Formula; Symmetry; Method; Predicted band gap Eg [eV]
NbO5As; P21/c, monoclinic; ML-G0W0 with spin-orbit coupling; 5.40
Cs3GeF7; P4/mbm, tetragonal; ML-HSE06; 6.67
OsAg3Cl8; C222, orthorhombic; ML-HSE06; 0.05
GaSrCsF6; P-31c, trigonal; ML-HSE06; 8.32
C16H10NaF6N4O2P; P-1, triclinic; ML-HSE06; 3.78
Ga2GeS; Pna21, orthorhombic; ML-HSE06; 1.64
CrW12Ni7O48; P1, triclinic; ML-HSE06; 1.78
Ge9CO20; I-4; ML-PBE0; 5.93
Re6Rb4S13; C2/c, monoclinic; ML-HSE06; 2.19
CaSi4O9; R-3; ML-G0W0 with spin-orbit coupling; 8.45
RaSeO4; P21/c, monoclinic; ML-DD-r2SCANH; 7.99
Fe10Ge2O19; Cmc21, orthorhombic; ML-HSE06; 3.25